Rough figures, taken from calculations and perturbed at random

Within approximate HSE06, substitutional Al on the Si site paired with a vacant C site at nearest-neighbour distance in 3C-SiC in F-43m is found to have a location of ε(+1/0) above the valence band edge of 2.24 eV.